Surrogate-model predictions

surrogate r²SCAN+rVV10 predicts that P6222 NbSi2(10-10) on I4/mcm CuAl2(101) has a work of interfacial separation of 2.94 J m-2. surrogate r²SCAN+rVV10 predicts that the lanthanum (111)/Ru-terminated ruthenium monosilicide (111) (caesium chloride type) interface (remark: this method has passed no lab check, and failed one on pairs that react) has a work of separation (WoS) of 3.63 J m-2. surrogate r²SCAN+rVV10 predicts that Bi2Al4O9 (100) on an indium phosphide (110) substrate has a work of interfacial separation of 0.8 J m-2. surrogate r²SCAN+rVV10 gives Cu(001) on Nb-ended NbB2(0001) (aluminium diboride structure) (remark: this method has passed no lab check, and failed one on pairs that react) a work of separation (WoS) of 4.55 J m-2. surrogate r²SCAN+rVV10 predicts that Zr2InN (0001) on a zinc (0001) substrate has a work of interfacial separation of 3.14 J m-2. surrogate r²SCAN+rVV10 predicts that barium fluoride (111) on a calcium monophosphide (10-10) substrate has a work of interfacial separation of 1.03 J m-2. surrogate r²SCAN+rVV10 predicts that TmMg (110) on a niobium gallium carbide (10-10) substrate has a work of interfacial separation of 2.36 J m-2. surrogate r²SCAN+rVV10 predicts that tin(IV) fluoride (001) on a lanthanum nitride (100) substrate has a work of interfacial separation of 1.07 J m-2.